Estimated by a model fitted to DFT

* polar orthorhombic HfO2, first-neighbour pair formed by a single Ca atom replacing Hf and Te at a site normally held by O: ML-estimated HSE06 equilibrium binding energy at the host's own trapped hole's level 2.28 eV